crystal, space group, case, method, remark, ionization energy [eV]
RbAlH4, I41/a, "(001) slab, from the bulk band edges", ML-DFT-HSE06, -, 6.7
HfGe2O6, Pbcn, "(001) slab, from the bulk band edges", ML-DFT-r2SCAN, -, 8.2
C12H7BrCl2O3S, P-1, "(001) slab, from the bulk band edges", ML-DFT-HSE06, -, 6.3
SrCa2P2, P-3m1, "(01-12) surface, from the bulk band edges", ML-r²SCAN+rVV10, -, 3.8
CaZrF7, P21/m, "(010) surface, from the bulk band edges", ML-DFT-r2SCAN, -, 9.5
Ca3Fe3TaSi2O14, P321, "(10-10) surface, from the bulk band edges", ML-DFT-HSE06, -, 8.6
CsHoSe2, R-3m, "(10-14) surface, from the bulk band edges", ML-DFT-HSE06, 4f levels left out, 4.8
Ba3Cr2SO9, P63/mmc, "(11-20) slab, from the bulk band edges", ML-DFT-HSE06, -, 6.1
AgVP2Se6, P1, "(011) slab, from the bulk band edges", ML-DFT-HSE06, -, 6.0
Ra2As2O7, Pnma, "(001) slab, from the bulk band edges", ML-DFT-HSE06, -, 7.0
Ag2HgSiTe3S, Cm, "(010) slab, from the bulk band edges", ML-r²SCAN+rVV10, -, 5.4
SeO2, P212121, "(011) slab, from the bulk band edges", ML-DFT-r2SCAN, -, 7.5
InAsO4, I41/a, "(101) slab, from the bulk band edges", ML-DFT-HSE06, -, 8.6
CaAsO3, P-1, "(10-1) slab, from the bulk band edges", ML-DFT-HSE06, -, 6.8
RaAl4O7, Pnma, "(110) slab, from the bulk band edges", ML-DFT-HSE06, -, 7.9
Os2Ge3, P-4c2, "(001) slab, from the bulk band edges", ML-DFT-r2SCAN, -, 4.5
Mn3InO6, Ia-3, "(111) slab, from the bulk band edges", ML-DFT-r2SCAN, -, 5.8
GaFe(PO4)2, P21/m, "(010) surface, from the bulk band edges", ML-r²SCAN+U, -, 8.9
Sr4P2O, I4/mmm, "(001) slab, from the bulk band edges", ML-DFT-HSE06, -, 3.6
LuAu2CrS4, C2/c, "(010) surface, from the bulk band edges", ML-DFT-r2SCAN, -, 5.7
TlTmS2, R-3m, "(02-21) surface, from the bulk band edges", ML-DFT-HSE06, 4f levels left out, 4.9
Hg2Zn3S5, Imm2, "(211) surface, from the bulk band edges", ML-DFT-HSE06, -, 6.4
K3NaGa4O8, C2/m, "(201) slab, from the bulk band edges", ML-DFT-HSE06, -, 6.0
HgGe2O5, Pbam, "(041) surface, from the bulk band edges", ML-DFT-r2SCAN, -, 7.5